Estimates, from a fitted model

For each compound: ML-estimated static relative permittivity; ML-estimated volume per atom [Å³ per atom]; ML-estimated high-frequency dielectric constant; ML-estimated thermal conductivity [W/mK]; ML-estimated band gap [eV]
Li₃Ta₀.₈P₀.₂B₀.₀₇₆S₄.₁₁₅ is 8.0 20.1 4.29 1.6 2.8
CsZnAsO₄ is 7.0 18.03 2.68 1.9 5.0
BeFeSiS₄(SH) is 8.1 17.84 5.2 2.5 2.2
BaCa₂WN₄ (barium calcium tungsten nitride) is 14.9 17.03 5.3 2.8 2.6
Y₆SbS₃I₃Cl₂₀ is 7.3 30.2 3.51 0.8 2.9
SrH₄I₂O₂ is 7.8 18.09 3.28 1.1 4.9
RbAsH₂O₄ is 6.1 14.18 2.39 1.3 5.3
LiMgTaO₄ (lithium magnesium tantalum oxide) (Cmcm) is 14.2 10.83 3.63 3.0 4.9
Ba5Ta3.9Ir0.1O15 is 30.3 14.26 4.30 1.8 3.6
LiH₄SeNMg₄ is 12.4 12.26 4.38 3.0 3.2
In₀.₇₆Tb₀.₂₄N (indium terbium nitride) is 16.7 14.64 6.9 12 1.5
PbZr₀.₉₆Sn₀.₀₄O₃ (lead zirconium tin oxide) is 119 14.33 5.5 1.9 3.6
KTaS₃ (potassium tantalum sulfide) is 39.1 23.9 7.3 1.2 1.1
Ca₆ZrO₈ (calcium zirconium oxide) (Fm3̄m) is 12.2 14.17 3.42 4.7 5.6
ZrSn₃As₆O₂₃ is 8.6 14.38 3.04 5.1 4.2
Mn0.14Fe0.86O is 19.0 10.37 5.8 3.6 1.7